Neural-network predictions for possibly hypothetical materials (not first-principles results).

| Compound | Symmetry | Functional | Result |
|---|---|---|---|
| SnCdAg2Te3Se | Cm, no. 8 | ML-r2SCAN+rVV10 shifted to the HSE06 gap | onset of direct absorption at 1 per μm 0.62 eV |
| Sr14GaGePd2N3 | P21/m | ML-r2SCAN+rVV10 | magnetic moment 0.045 μB/atom |